These calculated values have been blurred a little, so none is exact.

We consider diffusion of the Ge_B-V_B complex in zinc-blende boron monoarsenide (#216, charge state -2), for which the approximate hybrid DFT (HSE06) highest transition-state energy among solute hops is about 1.6 eV.
Applied to diffusion of the Au_Ag-V_Ag complex in fcc metallic silver (#225), approximate DFT (r2SCAN) gives the ΔE_m for 3D migration as 0.60 eV.
In the case of the junction between In0.3125Ga0.6875Sb and AlAs0.125Sb0.875 grown on AlSb(001), the VBM of the first layer relative to the second layer from approximate HSE06 + SOC is 0.49 eV.
Within approximate hybrid DFT (HSE06), the association energy (energy cost of separating the pair) for neutral pair from neutral constituents for N-site C paired with Al-site Sc (C_N–Sc_Al) in wurtzite aluminium nitride comes to about 0.6 eV.
At the approximate r2SCAN+rVV10 with HSE06 band edges level, the CBM of the film relative to the substrate for I41/amd NbBO4(110) on Fm-3m GeTe(100) is -0.13 eV.
The approximate DFT (r2SCAN) value of the association energy (energy cost of separating the pair) for (V_O–H_i)^3- from V_O^2- + H_i^- for an O monovacancy paired with H in an interstitial position (V_O–H_i) in alpha-aluminum(III) oxide (#167) is about 0.4 eV.
Result for Al-site Hf paired with an O monovacancy (Hf_Al–V_O) in corundum (aluminum(III) oxide), approximate PBE0 level, association energy (energy cost of separating the pair) for (Hf_Al–V_O)^0 from Hf_Al^0 + V_O^0: 2.00 eV.
The association energy (energy cost of separating the pair) for (C_O–Zn_Al)^3- from C_O^2- + Zn_Al^- that approximate DFT (r2SCAN) assigns to O-site C paired with Al-site Zn (C_O–Zn_Al) in alpha-aluminum(III) oxide (#167) (remark: C_O–Zn_Al(-3) has rearranged away from the named sites) is about 0.08 eV.
